## FeC2Ge4 in I4/mmm
ML-r²SCAN results
elastic modulus c12: 77 GPa

## Cu₄ZrS₄ in P1, no. 1
ML-r2SCAN+rVV10 results
elastic modulus c12: 54 GPa

## NaMoO₃ in Pm-3m, no. 221
ML-r2SCAN+U results
elastic modulus c12: 81 GPa

## Na₃ZnB₅O₁₀ in P-1, no. 2
ML-r²SCAN results
elastic modulus c12: 32 GPa

## Ag₃Zn₈ in C2/m, no. 12
ML-r²SCAN results
elastic modulus c12: 87 GPa

## ordered Ba₀.₂Ca₀.₈Ag in P4/mmm, no. 123
ML-r²SCAN results
elastic modulus c12: 28 GPa

## C₁₃H₂₁ClO₄ in P-1, no. 2
ML-r2SCAN+rVV10 results
elastic modulus c12: 7 GPa

## C₁₅H₁₃N₃ in P-1, no. 2
ML-r2SCAN+rVV10 results
elastic modulus c12: 8 GPa

## MgTaVIr₃Sb₃ in Cm, no. 8
ML-r²SCAN results
elastic modulus c12: 112 GPa

## CaCd₂Si₄Ag₂Ir₂ in Pm, no. 6
ML-r²SCAN results
elastic modulus c12: 74 GPa

## Co₄Ta₂O₉ in P-3c1, no. 165
ML-PBEsol+U results
elastic modulus c12: 155 GPa

## LaCoCrAs₂ in I-4m2, no. 119
ML-r²SCAN results
elastic modulus c12: 45 GPa